Estimates for ideal, clean interfaces

CsCl-type HoHg (111)/hexagonal Nb2AlC (0001) interface by surrogate r2SCAN+rVV10 → work of separation 3.28 J/m²
L12 VRh3 (100)/monoclinic Ni3Sn4 (001) interface by surrogate r2SCAN+rVV10 → work of separation 3.77 J/m²
cubic Pd3Sn (111)/hexagonal YCu5 (0001) interface by surrogate r2SCAN+rVV10 → work of separation 3.48 J/m²
CsCl-type SmRh (111)/bcc Mo (111) interface by surrogate r2SCAN+rVV10 → work of separation 4.09 J/m²
R-3c Ni3C(11-23) on Cmcm HfSi2(001) by surrogate r2SCAN+rVV10 → work of separation 3.91 J/m²
tetragonal TeO2 (101)/monoclinic ZnWO4 (010) interface by surrogate r2SCAN+rVV10 → work of separation 0.57 J/m²
trigonal Ag2F (10-10)/L12 ThRh3 (100) interface by surrogate r2SCAN+rVV10 → work of separation 2.54 J/m²
cubic VH2 (110)/M-LiTa3O8 (110) interface by surrogate r2SCAN+rVV10 (remark: this method failed a lab check: work of separation) → work of separation 1.03 J/m²
RuAl (110) deposited on Sc2O3 (110) by surrogate r2SCAN+rVV10 (remark: this method failed a lab check: a work of adhesion's change between two substrates) → work of separation 1.36 J/m²
tetragonal TaTe4 (100)/tetragonal NbTe4 (100) interface by surrogate r2SCAN+rVV10 → work of separation 0.43 J/m²
R-3m PdCoO2(01-12) on Fm-3m Pt(111) by surrogate r2SCAN+rVV10 → work of separation 2.39 J/m²
rutile RuO2 (101)/tetragonal AgInS2 (101) interface by surrogate r2SCAN+rVV10 (remark: this method failed a lab check: work of separation) → work of separation 0.9 J/m²